Estimates for ideal, clean interfaces

formula, method, work of separation [J m-2]
P63/mmc Ti(0001) on I4/mcm Mo2B(101), estimated r2SCAN+rVV10, 5.2